Estimates for ideal, clean interfaces

Compound; Theory; Remark; Work of separation [J/m²]
hexagonal TaSi2(0001) on top of hexagonal BaAgSb(0001); surrogate r2SCAN+rVV10; this method failed a lab check: work of separation; 0.7
hexagonal VP(10-10) on top of tetragonal SrS2(100); surrogate r2SCAN+rVV10; this method failed a lab check: work of separation; 0.9